compound, symmetry, system, theory, migration barrier [eV]
Ga11O15N, No. 1, "diffusion of interstitial gallium, ion charge: 1, path: the easiest", ML-HSE06 on a learned potential's paths, 1.23
BaVAs2O8, P21/c, "As migration by the interstitial mechanism, charge: 3, path: the easiest", ML-r²SCAN+U on a learned potential's paths, 0.84
lanthanum scandate, No. 62, "lanthanum vacancy (v_La) diffusion, ion charge: 3, path: the easiest", ML-HSE06 on a learned potential's paths, 3.40
Y5Ti5Bi2, No. 65, "diffusion of interstitial yttrium, path: the easiest", ML-r²SCAN on a learned potential's paths, 0.49
ordered In0.25Al0.75P, No. 215, "aluminum vacancy (v_Al) diffusion, ion charge: 3, path: the easiest", ML-HSE06 on a learned potential's paths, 1.91
HoTe2O5Cl, No. 2, "oxygen vacancy (v_O) diffusion, ion charge: -2, path: the easiest", ML-HSE06 on a learned potential's paths, 0.54
BiLaO3, No. 15, "oxygen vacancy (v_O) diffusion, ion charge: -2, path: the easiest", ML-r²SCAN on a learned potential's paths, 0.53
KBaB5O9, P21/c, "K migration by the interstitial mechanism, charge: 2, path: the easiest", ML-r²SCAN on a learned potential's paths, 0.77